Properties predicted by machine learning for known or invented materials (not simulated directly):

an ML model of the study of adsorption in HSE06 (starting from r2SCAN's structures) run on La11Cu3SnPd2(1 0 1) slab [I4/mcm, no. 140] finished: adsorption energy E_ads of CO calculated with the HSE06 hybrid functional = -2.80 eV
an ML model of a dielectric-dependent hybrid + spin-orbit coupling run on β-Ga2O3/β-Al0.25Ga1.75O3 heterostructure, (010) orientation, at the in-plane lattice constant of β-AlIn0.25Ga0.75O3 (remark: this method failed a lab check) finished: conduction band offset (β-Al0.25Ga1.75O3 relative to β-Ga2O3) = 0.25 eV
ML-r2SCAN run on Ta3ON [R-3], (01-12) surface finished: specific surface energy = 2.18 J/m2
ML-PBEsol run on CaGeN [P-3m1, no. 164] finished: formation energy from the elements = -0.66 eV/atom
ML-r2SCAN+rVV10 with HSE06 band edges run on AgMg(110)/NaCl(110) (rock salt structure) interface finished: electron injection barrier = 2.06 eV
ML-r2SCAN run on Mo3Al4B2(1 2 -1) slab [P2_1/m, no. 11] finished: work function Φ = 4.47 eV
ML-r2SCAN run on Zr4NbZn3 [P6_3/mmc, no. 194] finished: elastic shear modulus = 41.8 GPa
ML-HSEsol run on RbRe2N5 [P321, no. 150] finished: predicted electronic band gap = 1.62 eV
ML-QSGW run on SrH6PbC2N2O6 [Pna21] finished: predicted electronic band gap = 7.14 eV
ML-r2SCAN+rVV10 with HSE06 band edges run on 1L SnSe supported on VN(100) (remark: this method failed a lab check) finished: electron injection barrier = 0.40 eV
ML-HSE06 + spin-orbit coupling run on In0.9375Al0.0625As0.5625P0.4375/InP on GaAs(001) (remark: this method failed a lab check) finished: valence band offset (In0.9375Al0.0625As0.5625P0.4375 relative to InP) = 0.35 eV
ML-r2SCAN run on crystalline Mo3NbN4/ZrO2 interface (remark: a learned potential made the glass) finished: unrelaxed interfacial separation energy per unit area = 2.30 J/m2